ML-r2SCAN+rVV10 gives Pa-3 CuS2(100) covered by I4/mmm MoSi2(001) (remark: this method failed a lab check) an interfacial work of separation of 1.66 J/m².

ML-r2SCAN+rVV10 predicts that P63/mmc InGaO3(10-10) covered by P63/mmc Zr(10-10) (remark: this method failed a lab check) has an interfacial work of separation of 3.92 J/m².